Estimates, from a fitted model

For each compound: ML-estimated Debye temperature [kelvin]; ML-estimated volume per atom [Å³]; ML-estimated rigidity [GPa]; ML-estimated energy of formation [eV/atom]
YbSi3Au: 320, 18.1, 46.8, -0.43
Ge5P2H11BrO: 230, 15.0, 8.6, -0.23
Mg2BaRb2: 120, 50, 4.32, 0.00
Sn2Mo3As3: 330, 18.6, 64, -0.20
Pd2YSb2: 200, 21, 23.6, -0.87
Nb0.9W0.1B2: 820, 8.9, 221, -0.69
MgSb2Ge: 230, 30, 19.7, -0.16
Ca3Ir2S7: 280, 21, 30.3, -1.33